formula, symmetry, method, remark, result
NaNbO₃/BaSnₓTi₁₋ₓO₃ (x = 0.25) heterojunction on CaTiO₃(001), -, an ML model of a dielectric-dependent hybrid + SOC, this method failed a lab check, electron barrier from the first layer into the second 0.25 eV
"largely disordered Mn deposited on a-Al₂O₃, with 2 O/nm² at the interface", -, ML-DFT-r2SCAN, a learned potential made the glass, unrelaxed work of separation 2.26 J/m²
Pb3Zn3(WO6)(PO4)2, P321, ML-DFT-r2SCAN, -, shear modulus 26.5 GPa
Au₈AlGe₂, "Immm, orthorhombic", ML-DFT-r2SCAN, -, plasma frequency 5.44 eV